Machine-learning estimates, not calculations

Calculations on a nearest-neighbor Sb_C–Cl_C pair in 4H-SiC with surrogate HSE06 hybrid DFT yield a binding energy (positive if they attract) (between neutral defects) of 0.73 eV. With estimated HSE06 hybrid DFT, we obtain for a nearest-neighbor Fᵢ–Crᵢ pair in Si a binding energy (positive if they attract) (between neutral defects) of 1.73 eV. Calculations on a nearest-neighbor Ti_Sn–N_O pair in alpha-SnO in P4/nmm, No. 129 with ML-HSE06 hybrid DFT yield a binding energy (positive if they attract) (N_O(-1) + Ti_Sn(0) + h⁺ → N_O–Ti_Sn(0)) of 0.21 eV. Calculations on a nearest-neighbor Zr_B–Zr_B pair in hexagonal BN with estimated HSE06 hybrid DFT (remark: shallow levels aren't counted) yield a transition level above valence band (0/-1) of 4.57 eV. With ML-predicted HSE06 hybrid DFT, we obtain for Ag on Zr's site next to interstitial C in HfZrO4 in Pc (an ordered alloy) a binding energy (positive if they attract) (Fermi level at the conduction band's bottom) of -0.28 eV. Calculations on a nearest-neighbor Y_Si–Cd_Si pair in β-Si₃N₄ in P6₃/m, No. 176 with ML-HSE06 hybrid DFT yield a binding energy (positive if they attract) (Cd_Si(0) + Y_Si(0) → Cd_Si–Y_Si(0)) of 0.69 eV. Calculations on a nearest-neighbor Crᵢ–Y_Zn pair in ZnO with ML-HSE06 hybrid DFT yield a binding energy (positive if they attract) (between neutral defects) of 0.2 eV. With surrogate HSE06 hybrid DFT, we obtain for a nearest-neighbor Crᵢ–V_N pair in Si₂N₂O in Cmc2₁, No. 36 a binding energy (positive if they attract) (Fermi level at mid-gap) of 3.23 eV. With estimated r2SCAN meta-GGA, we obtain for vacancy-mediated Br diffusion on the Ge sublattice in Ge (-1 charge state) a migration barrier of 1.34 eV. With estimated HSE06 hybrid DFT, we obtain for a nearest-neighbor W_Ga–O_N pair in GaN (remark: shallow levels aren't counted) a transition level below conduction band (+3/+2) of 2.1 eV. With ML-predicted HSE06 hybrid DFT, we obtain for a nearest-neighbor Si_Ti–Se_O pair in tetragonal SrTiO₃ a binding energy (positive if they attract) (Se_O(+4) + Si_Ti(0) → Se_O–Si_Ti(+4)) of 0.73 eV. Calculations on a nearest-neighbor Mo_Ga–Cl_O pair in monoclinic Ga₂O₃ with ML-estimated HSE06 hybrid DFT (remark: shallow levels aren't counted) yield a transition level above valence band (+3/+2) of 1.59 eV.